Rough figures, taken from calculations and perturbed at random

| crystal | space group | system | functional | remark | result |
|---|---|---|---|---|---|
| zinc-blende GaAs | - | vacancy–vacancy complex (V<sub>As</sub>–V<sub>Ga</sub>) | approximate HSE | v_As can rearrange into a lower defect; v_Ga can rearrange into a lower defect | pairing energy for n-type limit, E<sub>F</sub> = E<sub>c</sub> (isolated defects minus complex) 0.99 eV |
| beta-Si<sub>3</sub>N<sub>4</sub> | - | Ge–O complex (Ge<sub>Si</sub>–O<sub>i</sub>) | approximate HSE | - | pairing energy for p-type limit, E<sub>F</sub> = E<sub>v</sub> (isolated defects minus complex) -0.12 eV |
| Al<sub>2</sub>O<sub>3</sub> | C2/m, No. 12 | Sb<sub>i</sub> migration, θ-phase, charge state -1 | approximate r²SCAN | - | migration energy barrier along the [0 1 0] direction 0.8 eV |
| AlAs | F-43m | Mo migration by the interstitial mechanism, zinc-blende, charge 0 | approximate HSE | At the highest saddle the closed shell isn't the lowest electronic state; If the spin changes on the way, to 4 unpaired electrons, the barrier in r2SCAN could be as low as 2.25 eV; If the spin changes on the way, to 4 unpaired electrons, the barrier in HSE06 could be as low as 2.22 eV; If the spin changes on the way, to 2 unpaired electrons, the barrier in r2SCAN in the smaller cell could be as low as 2.72 eV | energy barrier for three-dimensional migration 3.63 eV |